Surrogate-model predictions for possibly hypothetical materials (not calculations):

BaAgAl2Ge in Imm2 | ML-r²SCAN | real part ε1 of the complex permittivity for 633 nm light 7.1
tetragonal ZrPtCu in I4mm | ML-r²SCAN (remark: probably metallic, and in good metals electrons carry most of the heat) | minimum lattice thermal conductivity 0.784 W m-1 K-1
monoclinic PdClBr in P21/c | ML-r2SCAN+rVV10 shifted to the HSE06 gap | birefringence in the long-wavelength limit 0.58
Ba4ZnS5 in R3m | ML-r²SCAN | total integrated IR intensity 3476 km/mol
tetragonal BaSr2Al in P4/mmm | ML-r²SCAN | interband ε2 at 5 eV 2.32
film of orthorhombic SrCO3(001) on Sn2Sb2Te5(0001) [P-3m1] | ML-r2SCAN+rVV10 | interface dipole potential -0.27 eV
CaMg3Ag4 in R-3m | ML-r²SCAN | reflectivity at 550 nm 80.6 %
orthorhombic Tl2BeF4 in Pnma | ML-r²SCAN | integrated molar absorption coefficient of the strongest IR band 635 km/mol
monoclinic CuSi2P3 in Cc, Pd substitutional on Cu, in the growth environment that most promotes this defect | ML-r2SCAN with HSE06 band edges (remark: further charges may be stable) | formation energy E_f of the defect with charge -1 for a Fermi level at the top of the valence band 2.13 eV
monoclinic MgTaO4 in C2/m | ML-r2SCAN and HSE06 | reflectance R (hν < Eg) 0.083
monoclinic YCoSnO5 in P21/c | ML-r2SCAN+U | energy separation to the next conduction band of the same spin 0.00 eV
Ra5Sr5As8 in Cmce | ML-r2SCAN+rVV10 shifted to the HSE06 gap | direct contribution to the absorption coefficient at 589 nm 9.4 per μm
BaAg6Sc6 in Immm | ML-r²SCAN | interband ε2 at 1.5 eV 17.7
tetragonal La2Ni4ZnGa3 in P-4m2 | ML-r²SCAN | P(EF) 1 %
monoclinic La2Pt2Si in C2/c | ML-r²SCAN | net magnetization 0.000 μB per atom
hexagonal ScFe6Ge6 in P6/mmm, neutral vacant Ge site, under germanium-rich conditions | ML-r²SCAN | ΔM_tot 0.31 μB